Estimates for ideal, clean interfaces

P6/mmm AlB<sub>2</sub>(10-12) on top of Pmc2<sub>1</sub> InGaN<sub>2</sub>(100) [wurtzite (11-20)] by ML-estimated r2SCAN+rVV10 (remark: this method failed a lab check: work of separation) => interfacial work of separation 1.93 J/m^2
Fm-3m Al(110) on top of Pm-3m ScPt<sub>3</sub>(111) by ML-estimated r2SCAN+rVV10 => interfacial work of separation 3.44 J/m^2
Li(110) coating on MgWO<sub>4</sub>(010) by ML-estimated r2SCAN+rVV10 (remark: this method failed a lab check: a work of adhesion's change between two substrates) => interfacial work of separation 1.24 J/m^2
Fd-3m YIr<sub>2</sub>(110) on top of Fm-3m Co<sub>2</sub>MnSi(211) by ML-estimated r2SCAN+rVV10 => interfacial work of separation 3.93 J/m^2